Estimates from a network trained on simulations for materials that may not exist

When CuAu(101) in contact with K-ended KMgF3(001) (cubic perovskite type) is calculated with ML-r²SCAN+rVV10 with HSE06 band edges, the electron barrier is 5.84 eV. We ran ML-r²SCAN+rVV10 on Cd4Te3Se [R3m] (temperature: 300) and found that its mean lattice thermal conductivity with one isotope of each element at 300 K by the Boltzmann equation in r2SCAN is 3.4 W/(m K). We ran ML-HSE on KAsP2O7 [P21/c] and found that its predicted band gap is 6.40 eV. We ran ML-r²SCAN+rVV10 on rhombohedral HgP2Se6 [R3, no. 146] and found that its predicted band gap is 1.34 eV.